Fm-3m Ir(100) on I41/amd Mg2NF(001) was studied in ML-r2SCAN+rVV10 with HSE06 band edges (remark: this method failed a lab check), where its electron barrier equals 1.9 eV. hexagonal C(0001)/SnSe(100) [Pnma] was studied in ML-r2SCAN+rVV10 with HSE06 band edges (remark: this method failed a lab check), where its electron barrier equals 0.7 eV. Within ML-r2SCAN+rVV10 with HSE06 band edges, cubic Ti2C(110)/orthorhombic InVO4(010) (remark: this method failed a lab check) is found to have an electron barrier of 0.8 eV. tetragonal FePt(001)/2H-AgAlO2(10-10) was studied in ML-r2SCAN+rVV10 with HSE06 band edges (remark: this method failed a lab check), where its electron barrier equals 0.9 eV. Within ML-r2SCAN+rVV10 with HSE06 band edges, hexagonal TaSi2(10-10)/cubic HfO2(111) (remark: this method failed a lab check) is found to have an electron barrier of 1.4 eV. hexagonal Ti2AlC(0001)/rhombohedral Al2O3(01-12) was studied in ML-r2SCAN+rVV10 with HSE06 band edges (remark: this method failed a lab check), where its electron barrier equals 3.1 eV. Within ML-r2SCAN+rVV10 with HSE06 band edges, cubic PdCu3(111)/tetragonal CdAs2(100) (remark: this method failed a lab check) is found to have an electron barrier of 0.1 eV. Within ML-r2SCAN+rVV10 with HSE06 band edges, Fm-3m Ir(111) on I41/amd HfSiO4(101) (remark: this method failed a lab check) is found to have an electron barrier of 4.4 eV. I41/amd Sn(100) on Fm-3m PoS2(111) was studied in ML-r2SCAN+rVV10 with HSE06 band edges (remark: this method failed a lab check), where its electron barrier equals -0.5 eV. Cmcm ZrGe2(021) on C2/m Ga2O3(100) was studied in ML-r2SCAN+rVV10 with HSE06 band edges (remark: this method failed a lab check), where its electron barrier equals 0.4 eV. Within ML-r2SCAN+rVV10 with HSE06 band edges, Pm-3m FeNi3(100) on I41/amd YPO4(110) (remark: this method failed a lab check) is found to have an electron barrier of 3.0 eV. Within ML-r2SCAN+rVV10 with HSE06 band edges, C15 HfMo2(110)/monoclinic Nb2O5(111) (remark: this method failed a lab check) is found to have an electron barrier of 0.3 eV. tetragonal CuAl2(110)/TiO2(101) [P4_2/mnm] was studied in ML-r2SCAN+rVV10 with HSE06 band edges (remark: this method failed a lab check), where its electron barrier equals 0.4 eV. Within ML-r2SCAN+rVV10 with HSE06 band edges, hexagonal MoC(10-10)/stannite Cu2CdGeTe4(110) (remark: this method failed a lab check) is found to have an electron barrier of 0.2 eV. Within ML-r2SCAN+rVV10 with HSE06 band edges, bcc Mo(111)/trigonal BaMg2Sb2(10-11) (remark: this method failed a lab check) is found to have an electron barrier of 0.2 eV. P-62m Pd2Si(0001) on F-43m BAs(110) was studied in ML-r2SCAN+rVV10 with HSE06 band edges (remark: this method failed a lab check), where its electron barrier equals 1.5 eV. B2 TbMg(111)/scheelite-type HfGeO4(001) was studied in ML-r2SCAN+rVV10 with HSE06 band edges (remark: this method failed a lab check; 4f levels left out), where its electron barrier equals 1.2 eV. orthorhombic Mo2C(010)/cubic BAs(110) was studied in ML-r2SCAN+rVV10 with HSE06 band edges (remark: this method failed a lab check), where its electron barrier equals 1.4 eV. Within ML-r2SCAN+rVV10 with HSE06 band edges, rutile RuO2(101)/rhombohedral Ga2O3(01-12), lattice match 2 (remark: this method failed a lab check) is found to have an electron barrier of 1.8 eV. Within ML-r2SCAN+rVV10 with HSE06 band edges, tetragonal NbPd3(112)/trigonal PtS2(0001) (remark: this method failed a lab check) is found to have an electron barrier of 0.6 eV. tetragonal Sn(110)/orthorhombic Bi2TeO5(100), lattice match 2 was studied in ML-r2SCAN+rVV10 with HSE06 band edges (remark: this method failed a lab check), where its electron barrier equals 0.6 eV. Within ML-r2SCAN+rVV10 with HSE06 band edges, rhombohedral Ti2O3(0001)/trigonal MgI2(0001) (remark: this method failed a lab check) is found to have an electron barrier of 0.3 eV. Within ML-r2SCAN+rVV10 with HSE06 band edges, CsCl-type YbPd(110)/orthorhombic Rh2S3(100) (remark: this method failed a lab check) is found to have an electron barrier of 0.4 eV. Within ML-r2SCAN+rVV10 with HSE06 band edges, hexagonal Mo2GaC(0001)/α-SeO2(100) (remark: this method failed a lab check) is found to have an electron barrier of 2.5 eV.